Task: estimate the ML-HSE06 + spin-orbit coupling result for the junction between Al0.5Ga0.5As and In0.75Al0.25As0.75P0.25, strained to In0.4375Al0.5625P (001) (remark: this method failed a lab check).
Answer: VBO (Al0.5Ga0.5As relative to In0.75Al0.25As0.75P0.25) -0.27 eV

Q: What does ML-r2SCAN give for BaIn6La5 (P2/m)?
A: The shear modulus of elasticity is 19.2 GPa.

Task: estimate the ML-r2SCAN+rVV10 result for Cl2Hg7I14Mg (Cm).
Answer: shear modulus of elasticity 5.3 GPa

Q: What does ML-r2SCAN give for KNaCaTaTe6As7 (Pnma)?
A: The E_f is -0.50 eV atom⁻¹.

Task: estimate the ML-DD-RSH-CAM result for Zn(P) in P4SiSnZn2 (I-4) (remark: further charges may be stable).
Answer: trap level E_t − E_v (0/−1) 1.36 eV

Q: What does ML-HSE06 + spin-orbit coupling give for the junction between In0.0625Ga0.9375As0.8125P0.1875 and Al0.875Ga0.125As0.8125P0.1875, strained to GaAs (001) (remark: this method failed a lab check)?
A: The CBO (Al0.875Ga0.125As0.8125P0.1875 relative to In0.0625Ga0.9375As0.8125P0.1875) is 0.05 eV.

Task: estimate the ML-r2SCAN+rVV10 result for RbCaBrCl2 (P4mm).
Answer: E_f -2.47 eV atom⁻¹

Task: estimate the ML-r2SCAN result for Mg4Ta2NbAu7 (I-42m).
Answer: plasma frequency 4.28 eV